| Formula | Space group | Method | Remark | Result |
|---|---|---|---|---|
| Hg3MgTe4 (mercury magnesium telluride) | I-42m, No. 121 | ML-TASK | - | estimated band gap 0.9 eV |
| RhGe on GaN (10-10) | - | ML-r2SCAN with HSE06 band edges | this method failed a lab check | electron barrier 1.1 eV |